Approximate values from a learned model for real and hypothetical materials.

Task: estimate the ML-r2SCAN+rVV10 and r2SCAN result for tetragonal ordered AlSb0.5P0.5 in P-4m2, No. 115.
Answer: maximum squared thickness-shear coupling factor 0.1 %

Q: What does ML-r2SCAN give for tetragonal BeCdSe2 in I-42d, No. 122?
A: The maximum squared thickness-shear coupling factor is 0.3 %.

Task: estimate the ML-r2SCAN result for HgZnS2 in Cm.
Answer: maximum squared thickness-shear coupling factor 5.1 %

Task: estimate the ML-r2SCAN+rVV10 and r2SCAN result for Zn2AuGaS4 in I-42m.
Answer: maximum squared thickness-shear coupling factor 2.1 %

Task: estimate the ML-r2SCAN+U and HSE06 result for AlMgFeSnO6 in F222.
Answer: maximum squared thickness-shear coupling factor 0.3 %

Q: What does ML-r2SCAN give for orthorhombic beryllium diboride in Pna21, No. 33?
A: The maximum squared thickness-shear coupling factor is 0.9 %.

Q: What does ML-r2SCAN give for orthorhombic K2PbTe2 in Cmc21, No. 36?
A: The maximum squared thickness-shear coupling factor is 8.5 %.

Task: estimate the ML-r2SCAN+U and HSE06 result for RbMoReO7 in Cmc21.
Answer: maximum squared thickness-shear coupling factor 3.3 %